Machine-learning estimates (not first-principles results).

1. cubic CaTe(100)/fluorite CaF2(111) interface: ML-r2SCAN+rVV10 with HSE06 band edges valence band offset Ev(CaTe) − Ev(CaF2) 5.71 eV
2. Hf6Zr2PoS3N8 (C2): ML-r2SCAN+rVV10 mh 0.65 mₑ
3. CaCN2 (No. 12): ML-r2SCANh static k value 7.8
4. CrB-type TaB(101) covered by Zn(0001): ML-r2SCAN+rVV10 (remark: this method failed a lab check) work of separation 2.67 J/m2
5. In2S3 (No. 70), S self-interstitial, in the growth that favours it most: ML-r2SCAN with HSE06 band edges (remark: further charges may be stable) defect formation enthalpy with the Fermi energy at midgap 1.07 eV
6. Al0.1875Ga0.8125As0.25Sb0.75/Hg0.125Cd0.3125Mg0.5625Se on Hg0.1875Cd0.8125Se(110): ML-HSE06+SOC (remark: this method failed a lab check) conduction band offset Ec(Hg0.125Cd0.3125Mg0.5625Se) − Ec(Al0.1875Ga0.8125As0.25Sb0.75) -0.19 eV
7. amorphous aluminum yttrium silicon oxide (Y/(Al+Y+Si) = 0.29, Si/(Al+Y+Si) = 0.22): ML-HSE06 (remark: a learned potential made the glass) estimated Eg (with band tails) 5.49 eV
8. O-terminated diamond(100) covered by LaGe: ML-r2SCAN areal energy density of the interface -5.00 J/m2